Calculated results with some random noise added

baddeleyite-type HfO2, complex of an Al_Hf substitution and substitutional Ti on the Hf sublattice by approximate HSE06 => neutral-state association energy 0.26 eV